Estimated by a model fitted to DFT

| Compound | Theory | Remark | Work of separation W_sep [J m-2] |
|---|---|---|---|
| Im-3m Ta(111) on P63/mmc YSF(0001) | ML-r2SCAN+rVV10 | this method failed a lab check: work of separation | 1.41 |
| Pm-3m YAg(110) on P6/mmm LaGa2(0001) | ML-r2SCAN+rVV10 | - | 2.56 |
| Fm-3m HfB12(110) on I4/mcm CoSn2(101) | ML-r2SCAN+rVV10 | - | 2.6 |
| Im-3m Cs(100) on Fm-3m PbS(100) | ML-r2SCAN+rVV10 | this method failed a lab check: work of separation | 0.42 |